Surrogate-model predictions for possibly hypothetical materials (not simulated directly):

GeMo₃O₁₀ [P2₁]
functional: ML-r2SCAN+rVV10
effective mass of electrons: 2.3 m_e

V₁₂MoSn₃ [Pmmm]
functional: ML-r²SCAN
bulk modulus: 166 GPa

stack of two NiS monolayers
functional: ML-r2SCAN+rVV10
remark: this method failed a lab check
work of separation: 0.45 J/m^2

Sc₃Zn₉Co₂Pt [P-1]
functional: ML-r²SCAN
bulk modulus: 103 GPa